ML-r2SCAN, over all directions gives ordered W0.75Mo0.25S2 (P-6m2) an electron effective mass of 0.7 m₀. ML-r2SCAN+rVV10 gives C8H6AgBr6N4P (Fdd2) an electron effective mass of 6 m₀.